Estimates, from a fitted model

compound | ML-estimated volume per atom [Å³ per atom]
Na2SrCO4 is 13.00
CdH10C4S2 is 11.46
Ge2H is 18.99
VMg6S4 is 18.09
KBi2Sb3O11 (No. 201) is 13.34
Rb6ScSb2F19 is 17.31
Y3GaS5O is 20.1
SrMgCuF6 is 13.38
K2AgBiCl6 is 29.3
Te8Si (No. 29) is 33.3
DyH5SeC4O7N2 is 10.62
Rb2CuC2O6 is 15.36
SmMn7Sb6AsO22 is 13.39
MnVO4 is 11.99
AgSr3Be3Au3O9F4 is 13.32
Cd2Hg2ZnO5 is 14.39